Machine-learning estimates, not calculations

[ML-predicted HSE06] monoclinic ZrO2, nearest-neighbour pair of Ti on the Zr sublattice and Ba occupying one Zr site: fixed-charge binding energy for Ba_Zr(-2) + Ti_Zr(-1) → Ba_Zr–Ti_Zr(-3) = 0 eV
[surrogate r2SCAN] rhombohedral lanthanum aluminate, interstitial vanadium diffusion, 1+ charge state: migration barrier = 1.61 eV
[estimated HSE06] wurtzite GaN [P63mc], Zr on the Ga site beside an Al atom occupying a Ga site: fixed-charge binding energy (q = +1) = 0.01 eV
[estimated HSE06] monoclinic HfO2 [P21/c], B on Hf's site next to Lu on Hf's site (remark: shallow levels aren't counted): +1/0 level relative to the VBM = 0.56 eV
[estimated HSE06] rutile TiO2, Ga_O substitutional defect and a single Fe interstitial on neighbouring sites: binding energy (attraction positive) for Ga_O(+3) + Fe_i(+2) → Ga_O–Fe_i(+5) = 0.24 eV
[ML-estimated HSE06] wurtzite AlN [P63mc], first-neighbour pair formed by one Cl atom in an interstitial position and the Mn-on-Al substitution (remark: shallow levels aren't counted): location of ε(-1/-2) above the valence band edge = 4.08 eV
[surrogate HSE06] sinoite (Si2N2O), interstitial Li in the first coordination shell of one Hf atom in place of a host Si atom: binding energy (positive if they attract) (between neutral defects) = 1.12 eV
[estimated HSE06] crystalline InGaZnO4, with Ga and Zn ordered in rows, Sb_In substitutional defect and Cr at an interstitial site on neighbouring sites: binding energy for Sb_In(+2) + Cr_i(+3) → Sb_In–Cr_i(+5) = -1.73 eV
[estimated HSE06] Hf0.5Zr0.5O2 in hafnia's polar orthorhombic form, with Hf and Zr in alternate (001) planes, nearest-neighbor pair of a Be_Zr substitution and Al substituting for Zr: binding energy evaluated at the host's own trapped hole's level = 1.06 eV
[ML-predicted HSE06] cubic Y2O3, Be_Y-O_i pair: pair binding energy at total charge -3 = -0.31 eV
[surrogate r2SCAN] zinc-blende GaSb, 0 state of interstitial Co atoms: energy barrier for diffusion (excluding formation) = 0.27 eV
[ML-estimated HSE06] monoclinic Ga2O3, Nb at a site normally held by Ga and a single F interstitial on neighbouring sites: binding energy of the complex formed via Nb_Ga(+1) + F_i(-1) → Nb_Ga–F_i(0) = 0.83 eV
[estimated HSE06] β-Si3N4 [P63/m], In occupying one Si site in the first coordination shell of the Si vacancy: binding energy (positive if they attract) (In_Si(+1) + v_Si(0) → In_Si–v_Si(+1)) = 2.08 eV
[surrogate HSE06] α-Al2O3, Sr at a site normally held by Al immediately neighbouring substitutional Zr on the Al site (remark: shallow levels aren't counted): transition level for +2/+1 relative to the VBM = 0.49 eV
[ML-predicted r2SCAN] InP [F-43m], vacancy-mediated S diffusion, zinc-blende, on P's site, paired with a vacancy of P, charge -2: rate-limiting migration barrier = 2.4 eV
[ML-estimated HSE06] SnO2 [P42/mnm], interstitially diffusing Br in charge state -1, rutile: rate-limiting migration barrier = 0.31 eV
[ML-HSE06] C [Fd-3m], nickel interstitial beside sulfur at a carbon site (remark: shallow levels aren't counted): E(+1/0) − E_VBM = 2.85 eV
[ML-estimated r2SCAN] SrTiO3 [I4/mcm], P_O with a neighbouring V_O with charge +1, tetragonal: diffusion barrier = 1.33 eV
[ML-r2SCAN] 3C-SiC, Na_C-V_C pair [+1]: kinetic barrier to long-range diffusion = 5.4 eV
[estimated HSE06] bixbyite In2O3, Ca on In's site next to interstitial O (remark: shallow levels aren't counted): position of the 0/-1 level above the VBM = 1.66 eV
[estimated HSE06] diamond cubic Si, nearest-neighbour configuration of one B atom in place of a host Si atom and a single Li interstitial: complex binding energy with E_F at mid-gap = 0.34 eV
[surrogate HSE06] 2H-WSe2, Cu on W's site next to interstitial C: binding energy (attraction positive) for Cu_W(-1) + C_i(+2) → Cu_W–C_i(+1) = 1.93 eV
[estimated r2SCAN] BN, N-site Cl with an adjacent N vacancy in the +1 charge state, zinc-blende: long-range migration barrier = 7.68 eV
[surrogate HSE06] zircon-type ZrSiO4, W substituting for Si directly beside a vacancy on the Si sublattice: binding energy for all-neutral constituents = 4.01 eV
[ML-predicted HSE06] rutile GeO2, N(i) carrying total charge +2: migration energy = 1.38 eV
[estimated HSE06] zinc-blende GaP, Mg_Ga-V_P complex: fixed-charge binding energy (q = -2) = 0.18 eV
[ML-estimated HSE06] alpha-quartz SiO2 [P3221], Cd replacing a Si atom next to an extra, interstitial Na atom (remark: shallow levels aren't counted): 0/-1 level relative to the VBM = 1.88 eV
[surrogate HSE06] zincite (ZnO), silicon atom occupying an oxygen site beside phosphorus on the oxygen site: binding energy with the Fermi level at mid-gap = 1.76 eV
[ML-estimated HSE06] ZnSe [F-43m], Ge migration by the interstitial mechanism, zinc-blende, charge -2: rate-limiting migration barrier = 1.04 eV
[estimated HSE06] MgO [Fm-3m], vacancy-assisted Sn on Mg sites (with V_Mg) in charge state -2, rock-salt: diffusion barrier = 2.47 eV
[ML-estimated r2SCAN] ZnS [F-43m], migration of interstitial Cu, zinc-blende, charge 0: migration barrier = 0.41 eV
[ML-HSE06] Sc2O3, +4 state of Ge_int, bixbyite: migration energy = 2.15 eV